Formula  Space group  Theory  Highest phonon frequency [cm-1]
monoclinic F6NiTl3  #14  ML-r2SCAN+U  461
triclinic Mn2O14P4Zn  #2  ML-r2SCAN+U  1287
cubic AlCo3Mg3Pd  #221  ML-DFT-r2SCAN  361
orthorhombic Cr3F5O2  #71  ML-r2SCAN+U  764